According to ML-r2SCAN+rVV10 with HSE06 band edges, hexagonal CaS(112̄0) covered by delafossite PtCoO₂(011̄2) (remark: this method failed a lab check) has a Schottky barrier Φ_n of 2.49 eV.
At the ML-r²SCAN level, CdS(0001) covered by Mg₂Au shows a γ_int of -0.65 J/m2.
According to ML-r2SCAN+rVV10, KBaAsS3 (Cmcm) has a ΔE_f of -1.32 eV per atom.
At the ML-r2SCAN+rVV10 with HSE06 band edges level, Fm-3m Ag(100) on P-43m Cu3NbS4(110) (remark: this method failed a lab check) shows a Schottky barrier Φ_n of 1.08 eV.